Estimates, from a fitted model

For each compound: ML-estimated volume modulus [GPa]; ML-estimated melting point [K]; ML-estimated thermal conductivity [W/(m K)]; ML-estimated Debye temperature θ_D [kelvin]
Al7S: 77 1000 36.1 448
Pt$_{3}$PbS$_{4}$: 80 1300 3.45 192
SiRh$_{0.0814}$C$_{0.9356}$B$_{0.015}$: 190 2200 36.5 896
NbSeCl$_{2}$: 28 920 2.44 201
Ni2Mo3C0.7N0.3: 330 1800 12.5 502
LiSc0.99Cr0.01SiO4: 130 1800 5.1 710
Zr$_{3}$Tl$_{4}$S$_{15}$: 32 1100 1.09 202
Ti0.2Nb0.8FeH1.94: 180 1300 17.0 511
Zn$_{2}$S: 57 1100 2.91 295
Zn$_{2}$CO$_{4}$: 100 1300 2.51 396
Zn0.7Ca0.3O: 110 1800 5.8 386
Zr$_{3}$Rh$_{8}$: 210 2100 40.7 402
MnSiRh: 150 1600 10.5 402
Zn$_{0.96}$Cu$_{0.03}$Pb$_{0.005}$Pr$_{0.005}$CO$_{3}$: 120 1100 3.41 521
Al$_{0.9}$Mg$_{0.03}$In$_{0.007}$Zn$_{0.063}$: 74 870 61 428
Dy$_{2}$Si$_{4}$BN$_{6}$: 150 2000 5.6 614
Cmce Sr$_{3}$As$_{2}$O$_{8}$: 80 1800 2.44 387
Bi$_{0.06}$Nb$_{2.94}$Sn$_{0.9}$: 160 2000 10.1 228
AlCr$_{2}$CoAu: 150 1500 8.5 343
Cr1.6In0.4O3: 210 2300 6.5 584
Rb$_{4}$P$_{4}$BrNO$_{6}$: 26 910 1.06 238
AgCoS2.04Se0.02: 80 1200 2.67 273
SrGa$_{2}$(SiSe$_{4}$)$_{2}$: 35 1200 0.72 225
KGdZnS$_{3}$: 36 1500 1.49 246